ML-r²SCAN and r²SCAN+rVV10 predicts that Ca1 Se5 Si2 in Cmce has a high-frequency dielectric constant of 5.49.
ML-r²SCAN and r²SCAN+rVV10 predicts that P1 S1 Sc1 Se3 in P-1 has a high-frequency dielectric constant of 6.53.
ML-r²SCAN gives Ho1 Nb1 O4 in C2/c a high-frequency dielectric constant ε_∞ (r2SCAN) of 4.54.
ML-r²SCAN+U and HSE06 gives Br3 Cs4 Ge2 I1 O12 V4 in Cmm2 a high-frequency dielectric constant of 3.03.
ML-HSE06 gives Ba1 O6 Rh1 Sb1 in P312 a high-frequency dielectric constant of 4.69.
ML-r²SCAN+U predicts that Na2MgS2 in Cmc21 has a high-frequency dielectric constant of 3.55.
ML-r²SCAN predicts that O8 P2 Rb1 Ta1 in P2_1/c has a high-frequency dielectric constant of 2.73.
ML-r²SCAN gives LiLuNbP3O12 in P-1 a high-frequency dielectric constant of 3.02.
ML-r²SCAN predicts that Cr2 Mg3 S6 in P31m has a high-frequency dielectric constant ε_∞ (r2SCAN) of 6.35.
ML-HSE06 predicts that Ge3 O12 Pb4 Ti1 in Amm2 has a high-frequency dielectric constant of 4.56.
ML-r²SCAN and r²SCAN+rVV10 predicts that I4 Mg3 Sn1 Te2 in R-3m has a high-frequency dielectric constant of 6.47.
ML-HSE06, on the structure from r²SCAN gives Ba2 Gd2 O5 in P4mm an optical dielectric constant ε_∞ calculated with HSE06 of 3.64.
ML-HSE06, on the structure from r²SCANh gives Nd1 O2 Rb1 in R-3m an optical dielectric constant ε_∞ calculated with HSE06 of 3.38.
ML-r²SCAN gives Al1 Li1 Mg1 N3 Y1 in P2_12_12_1 a high-frequency dielectric constant ε_∞ (r2SCAN) of 5.40.
ML-r²SCAN predicts that Ag3 O4 V1 in Pmn2_1 has a high-frequency dielectric constant ε_∞ (r2SCAN) of 5.36.
ML-HSE06 predicts that BaP2O6 in C2/m has a high-frequency dielectric constant of 2.51.
ML-HSE06 gives Nb3 O24 P6 Sc1 in R3 a high-frequency dielectric constant of 3.06.
ML-r²SCAN and r²SCAN+rVV10 gives Al1 Ge2 Sb1 in I-42d a high-frequency dielectric constant of 15.2.
ML-r²SCAN predicts that B6 O18 Ta3 Y1 in Cmm2 has a high-frequency dielectric constant of 4.02.
ML-r²SCAN gives La3 Na2 Pr3 S7 Si2 Te7 in P6_3 a high-frequency dielectric constant of 7.32.
ML-r²SCAN+U and HSE06 predicts that N3 Np1 Sr2 in Cmc2_1 has a high-frequency dielectric constant of 5.68.
ML-HSE06 gives Cu3 Hf1 O5 in R-3 a high-frequency dielectric constant of 4.70.
ML-HSE06, on the structure from optB88-vdW gives Cd2SnSe2S in P61 an optical dielectric constant ε_∞ calculated with HSE06 of 7.28.
ML-HSE06 gives Cl1 Mo1 O4 P1 in C2/m a high-frequency dielectric constant of 3.55.